Estimates, from a fitted model

Columns: ML-estimated band gap [eV]; ML-estimated Hill shear modulus [GPa]
Ag3Ga7Cs4S19: 2.71 13.1
ZrMnV2Ge2O10: 1.86 63
PdBr2O6: 1.83 12.3
Zn1.84Al0.192In0.128Si0.84S4: 3.55 26.1
Zr0.09Ti0.91S3: 1.07 26.9
CdGe2Rb2Se6: 2.17 10.5
CoOBr (No. 59): 2.50 19.4
GdK9S6: 2.85 11.3